Estimated by a model fitted to DFT

* full-Heusler Co<sub>2</sub>FeAl(110)/cubic Mo<sub>3</sub>Ga(110): estimated r2SCAN+rVV10 work of separation W<sub>sep</sub> 4.72 J/m2
* Pm-3m KZnF3(100) on Pm-3m SrZrO3(100): estimated r2SCAN+rVV10 work of separation W<sub>sep</sub> 2.35 J/m2
* orthorhombic BaPd(111)/hexagonal Co(0001): estimated r2SCAN+rVV10 work of separation W<sub>sep</sub> 2.06 J/m2
* Ru(0001) in contact with CaMoO<sub>4</sub>(001): estimated r2SCAN+rVV10 (remark: this method failed a lab check: a work of adhesion's change between two substrates) work of separation W<sub>sep</sub> 1.07 J/m2
* P63/mmc Ti2GaC(0001) on P2/c InTaO4(110): estimated r2SCAN+rVV10 (remark: this method failed a lab check: work of separation) work of separation W<sub>sep</sub> 3.42 J/m2
* C49 HfGe<sub>2</sub>(001)/orthorhombic ZnAs(010): estimated r2SCAN+rVV10 (remark: this method failed a lab check: work of separation) work of separation W<sub>sep</sub> 1.33 J/m2
* hexagonal ZnO(0001)A/rhombohedral MgPSe<sub>3</sub>(0001): estimated r2SCAN+rVV10 work of separation W<sub>sep</sub> 1.08 J/m2
* tetragonal WB(001)/monoclinic InTaO<sub>4</sub>(010): estimated r2SCAN+rVV10 (remark: this method failed a lab check: work of separation) work of separation W<sub>sep</sub> 1.68 J/m2